# Output of a DFT surrogate for real and hypothetical materials (not first-principles results)

ML-r2SCAN run on La2AsAgO in #123 finished: resistivity times mean free path along worst axis = 49.8 ×10⁻¹⁶ Ω m²